crystal, method, remark, result
interface of BiGaO₃ with NaSbO₃ on LaAl₀.₅Sc₀.₅O₃(001), an ML model of a dielectric-dependent hybrid + spin-orbit coupling, this method failed a lab check, band offset VBM(BiGaO₃) − VBM(NaSbO₃) 1.7 eV
interface of LaScO₃ with KTaO₃ on Ba₀.₅Pb₀.₅Zr₀.₅Ge₀.₅O₃(001), an ML model of a dielectric-dependent hybrid + spin-orbit coupling, this method failed a lab check, band offset VBM(LaScO₃) − VBM(KTaO₃) 0.0 eV